These calculated values have been blurred a little, so none is exact.

Here the upper bound on the migration barrier (in all three dimensions) for Mn$_{\mathrm{i}}$ migration in ordered ferroelectric Hf$_{0.5}$Zr$_{0.5}$O$_2$ (3+ charge state, unpaired electrons: 4) is given by approximate r2SCAN as 2.8 eV.
Result for a substitutional N impurity at the O site neighboring a substitutional N impurity at the O site (N$_{\mathrm{O}}$–N$_{\mathrm{O}}$) in zincite (ZnO), approximate PBE0 level, binding energy (positive if they attract) (N_O(+1) + N_O(+1) → N_O–N_O(+2)): 3.67 eV.
Checked the approximate r²SCAN+rVV10 with HSE06 band edges hole barrier from the lower sheet into the upper for a bilayer with HgI$_2$ on top of GaS (remark: this method failed a lab check: barrier for holes) and got -0.02 eV.
Using approximate r2SCAN, we find that the migration barrier (in all three dimensions) for P$_{\mathrm{i}}$ migration in ordered zinc-blende Si$_{0.5}$Ge$_{0.5}$ (1+ charge state) is 0.33 eV.
We consider a substitutional Ga impurity at the Si site neighboring a Si-on-C antisite (Ga$_{\mathrm{Si}}$–Si$_{\mathrm{C}}$) in 4H-SiC (remark: Ga_Si–Si_C can rearrange into a lower defect), for which the approximate HSE06 transition level above valence band (0/-1) is 1.41 eV.
The approximate HSE06 functional places the transition level above valence band (+3/+2) for a vacancy of Ga next to a vacancy of N in wurtzite GaN (P63mc) (remark: a lower state of v_Ga–v_N(+2) may be missing) at -0.17 eV.
Density functional theory with approximate HSE06 puts the top of the highest hop in which the guest moves for Cl migration by the vacancy mechanism in MgO (Fm-3m, rock-salt, on O's site, paired with a vacancy of O, charge +3) at about 1.6 eV.
When Al incorporated on Ge or Si sites at the boundary between the Ge layer and the underlying Si(110) (1.59×10¹⁴ cm⁻²) is treated with approximate r2SCAN, the segregation energy (from the interior of Si) is about -0.57 eV.
System: a substitutional S impurity (As or P site) at the In$_{0.5}$Ga$_{0.5}$P/GaAs(001) interface (1.56×10¹⁴ cm⁻²); functional: approximate r2SCAN; segregation energy (from the interior of GaAs): -0.27 eV.
Next is Nb-vacancy-assisted migration of Nb-site Co in bcc Nb, where approximate r2SCAN puts the solute-vacancy binding energy (positive if they attract) at about 0.3 eV.
Next is a substitutional P impurity at the C site neighboring an interstitial F atom (P$_{\mathrm{C}}$–F$_{\mathrm{i}}$) in 4H-SiC, where approximate HSE06 puts the binding energy (positive if they attract) (between neutral defects) at about 3.7 eV.
Entry for a substitutional F impurity at the O site neighboring a substitutional N impurity at the O site (F$_{\mathrm{O}}$–N$_{\mathrm{O}}$) in A-type La$_2$O$_3$ (remark: a level of F_O(0) may be missing): approximate HSE06 binding energy (positive if they attract) (between neutral defects) = about 2.49 eV.
Approximate HSE06 puts the transition level above valence band (+2/+1) for an O vacancy (V$_{\mathrm{O}}$) in baddeleyite (ZrO$_2$) at 3.54 eV.
The approximate HSE06 with spin–orbit coupling value of the hole barrier from the first layer into the second for the Zn$_{0.25}$Mg$_{0.75}$Se$_{0.375}$Te$_{0.625}$/MgS$_{0.375}$Se$_{0.3125}$Te$_{0.3125}$ interface on a (001) ZnTe substrate is 0.56 eV.
The approximate r²SCAN with HSE06 band edges result for the hole barrier of a crystalline Cu$_3$Ir gate on amorphous HfO$_2$ (remark: a learned potential made the glass; doubtful) is about 3.16 eV.
